Machine-learning estimates, not calculations

[ML-predicted r2SCAN+rVV10] Fm-3m Ag(110) on Fm-3m TaN(100): work of separation (WoS) = 1.49 J/m2
[ML-predicted r2SCAN+rVV10] Fm-3m Ni(100) on P3121 Se(10-10) (remark: this method failed a lab check: work of separation): work of separation (WoS) = 3.26 J/m2
[ML-predicted r2SCAN+rVV10] Pnma IrGe(011) on Cmcm LaRh(001): work of separation (WoS) = 3.26 J/m2
[ML-predicted r2SCAN+rVV10] TaN(112̄0) [P6̄2m]/rhombohedral CuRhO₂(011̄2) (remark: this method failed a lab check: work of separation): work of separation (WoS) = 2.45 J/m2
[ML-predicted r2SCAN+rVV10] hexagonal Zr₅Ge₃(101̄0)/WC-type MoP(101̄0): work of separation (WoS) = 3.89 J/m2
[ML-predicted r2SCAN+rVV10] bcc Ta(110)/rhombohedral KSmS₂(0001) (remark: this method failed a lab check: work of separation): work of separation (WoS) = 0.3 J/m2
[ML-predicted r2SCAN+rVV10] D03 Fe₃Al(111)/trigonal La₂O₂S(0001) (remark: this method failed a lab check: work of separation): work of separation (WoS) = 2.4 J/m2
[ML-predicted r2SCAN+rVV10] B-terminated aluminium diboride-type TaB₂(0001)/TiN(001) interface (remark: this method has passed no lab check, and failed one on pairs that react): interfacial cleavage energy = 1.99 J/m2
[ML-predicted r2SCAN+rVV10] I4/mmm ZrAl3(001) on Fddd TiSi2(010): work of separation (WoS) = 2.69 J/m2
[ML-predicted r2SCAN+rVV10] Pm-3m ScPt3(100) on Pm-3m ThTe(111): work of separation (WoS) = 3.95 J/m2
[ML-predicted r2SCAN+rVV10] P-421m BaSe3(001) on F-43m BN(110): work of separation (WoS) = 0.31 J/m2
[ML-predicted r2SCAN+rVV10] PbFCl-type BaHCl(001)/cubic HfO₂(111): work of separation (WoS) = 0.35 J/m2
[ML-predicted r2SCAN+rVV10] orthorhombic Ag₂GeS₃(110)/cubic NaBr(100): work of separation (WoS) = 0.21 J/m2
[ML-predicted r2SCAN+rVV10] cubic TiW(110) [bcc (110)]/cubic CoAl(110): work of separation (WoS) = 4.78 J/m2
[ML-predicted r2SCAN+rVV10] tetragonal BaTiO₃(110)/cubic Si(100): work of separation (WoS) = 2.15 J/m2
[ML-predicted r2SCAN+rVV10] tetragonal PdHg(101)/tetragonal ScPO₄(110) (remark: this method failed a lab check: work of separation): work of separation (WoS) = 0.43 J/m2
[ML-predicted r2SCAN+rVV10] monoclinic SrNb₂O₆(101)/orthorhombic BaSiO₃(001): work of separation (WoS) = 0.9 J/m2
[ML-predicted r2SCAN+rVV10] Ti(0001) on Nb-ended Nb2AlC(0001) (211 MAX structure) (remark: this method has passed no lab check, and failed one on pairs that react): interfacial cleavage energy = 4.88 J/m2
[ML-predicted r2SCAN+rVV10] CuAl2-type Ni₂B(101)/Ca(001) interface (remark: this method has passed no lab check, and failed one on pairs that react): interfacial cleavage energy = 2.81 J/m2
[ML-predicted r2SCAN+rVV10] Pt(001) on ZrSi2(001) (C49 structure) (remark: this method has passed no lab check, and failed one on pairs that react): interfacial cleavage energy = 4.89 J/m2
[ML-predicted r2SCAN+rVV10] monoclinic Co₂Al₉(001)/orthorhombic TiSi(001): work of separation (WoS) = 3.07 J/m2
[ML-predicted r2SCAN+rVV10] trigonal ZrTe₂(0001)/monoclinic Ni₃Sn₄(201̄): work of separation (WoS) = 0.72 J/m2
[ML-predicted r2SCAN+rVV10] tetragonal Zr₃GeO₈(101)/monoclinic Lu₂WO₆(100): work of separation (WoS) = 2.09 J/m2
[ML-predicted r2SCAN+rVV10] Ta-terminated TaN(0001) (ε-TaN type)/K(110) interface (remark: this method has passed no lab check, and failed one on pairs that react): interfacial cleavage energy = 1.67 J/m2
[ML-predicted r2SCAN+rVV10] cubic ZnGa₂O₄(111)/δ-ZnCl₂(110): work of separation (WoS) = 1.46 J/m2
[ML-predicted r2SCAN+rVV10] cubic PtAl(111)/fcc Al(110): work of separation (WoS) = 3.42 J/m2
[ML-predicted r2SCAN+rVV10] orthorhombic PtGeSe(010)/cation-ordered rock-salt Li₃NbO₄(100): work of separation (WoS) = 0.4 J/m2
[ML-predicted r2SCAN+rVV10] Pnnm OsSb2(101) on R-3m NaLuS2(0001): work of separation (WoS) = 0.49 J/m2
[ML-predicted r2SCAN+rVV10] 1T-PdTe₂(0001)/tetragonal MgF₂(101) (remark: this method failed a lab check: work of separation): work of separation (WoS) = 0.23 J/m2
[ML-predicted r2SCAN+rVV10] hexagonal Mg(101̄0)/tetragonal K₂PdCl₄(100) (remark: this method failed a lab check: work of separation): work of separation (WoS) = 0.69 J/m2
[ML-predicted r2SCAN+rVV10] orthorhombic PtSi(011)/tetragonal Hf₃Si₂(100): work of separation (WoS) = 3.34 J/m2
[ML-predicted r2SCAN+rVV10] tetragonal PdHg(110)/orthorhombic K₂S₃(010) (remark: this method failed a lab check: work of separation): work of separation (WoS) = 0.67 J/m2